Estimated by a model fitted to DFT

| Crystal | Space group | System | Functional | Remark | Result |
|---|---|---|---|---|---|
| zircon-type ZrSiO4 | - | N substituting for O directly beside one Mo atom in place of a host Zr atom | ML-HSE06 | - | binding energy (positive if they attract) (Mo_Zr(+2) + N_O(+1) → Mo_Zr–N_O(+3)) -0.35 eV |
| θ-Al2O3 | - | S occupying one O site and La occupying one Al site on neighbouring sites | ML-HSE06 | - | binding energy with pair and constituents neutral 0.23 eV |
| 3C-SiC | F-43m | vacancy on the Si site next to interstitial Fe | estimated HSE06 | - | pair binding energy for a Fermi level at the conduction band's bottom 3.32 eV |
| α-quartz SiO2 | - | Cd atom occupying a Si site next to Sc substituting for Si | ML-estimated HSE06 | shallow levels aren't counted | location of ε(-2/-3) above the valence band edge 4.39 eV |
| LiTaO3 | - | N on O moving with a neighbouring V_O in the -1 charge state, rhombohedral | ML-predicted r2SCAN | - | migration enthalpy 3.28 eV |
| hexagonal La2O3 | P-3m1 | nearest-neighbour configuration of one Si atom in place of a host La atom and Na at an interstitial site | ML-estimated HSE06 | - | energy released by the reaction Si_La(-1) + Na_i(+1) → Si_La–Na_i(0) 0.63 eV |
| rutile GeO2 | P42/mnm | nitrogen at an oxygen site beside a Ba_Ge substitution | estimated HSE06 | shallow levels aren't counted | ε(+3/+1) − E_V 1.13 eV |
| rutile SnO2 | - | Ni atom at an interstitial site beside interstitial F | surrogate HSE06 | - | binding energy (positive if they attract) (F_i(-1) + Ni_i(+2) → F_i–Ni_i(+1)) 1.18 eV |
| HfO2 | Pca21 | first-neighbour pair formed by the P_O substitutional defect and Cd occupying one Hf site | surrogate HSE06 | - | binding energy (positive if they attract) (Fermi level at the host's own trapped hole's level) 1.74 eV |
| wurtzite GaN | P63mc | nearest-neighbor pair of a Cr_i interstitial and Hf replacing a Ga atom | surrogate HSE06 | - | binding energy for Hf_Ga(+1) + Cr_i(+1) → Hf_Ga–Cr_i(+2) -0.26 eV |
| BN | P63/mmc | migration of interstitial cadmium, hexagonal, charge +1 | ML-predicted r2SCAN | - | migration barrier 0.2 eV |
| wurtzite ZnO | - | substitutional Se on the O sublattice next to a Co atom at an interstitial site | estimated HSE06 | shallow levels aren't counted | energy of the +3/+2 transition above the valence band top 0.31 eV |